crystal	space group	method	spin-splitting coefficient αCB [eV Å]
TiNb2O7	Pa-3	ML-r²SCAN + spin-orbit coupling	0.0000
Tl2AlF5	C2/c	ML-r²SCAN + spin-orbit coupling	0.0000
C14Ag13NO2	P-1	ML-r²SCAN + spin-orbit coupling	0.0000
C9H6BrN	P21/c	ML-r²SCAN + spin-orbit coupling	0.0000